# Properties predicted by machine learning for real and hypothetical materials (not first-principles results)

Q: What does ML-DFT-r2SCAN give for a Rh2P contact to InAlAs2(001)?
A: The interfacial energy γ is 1.0 J m⁻².